Approximate values from a learned model for real and hypothetical materials (not simulated directly):

At the ML-r²SCAN level, the (001) surface of La3Pd2Ge7 (space group P2/m) shows a WF of 4.1 eV. At the ML-r2SCAN+rVV10 level, the In(101)–HfGeO4(112) interface (remark: this method failed a lab check) shows a reversible work per unit area to separate the interface into two free surfaces of 1.3 J m⁻². According to ML-r2SCAN+rVV10, melt-quenched amorphous Si-Sn-Ta-In-O (cation ratio Si:Sn:Ta:In = 57:25:9:9) (remark: a learned potential made the glass) has a Young modulus of 74 GPa. According to ML-HSE06 with spin–orbit coupling, the junction between Ga0.875In0.125As and Ga0.4375Al0.5625As, (001) orientation, at the in-plane lattice constant of In0.3125Ga0.6875As (remark: this method failed a lab check) has a hole barrier from the first layer into the second layer of 0.3 eV.